At the ML-DFT (r2SCAN) level, cubic Ba2SeIrO6 in Fm-3m shows a density of states at the Fermi level of 0.353 per eV per atom.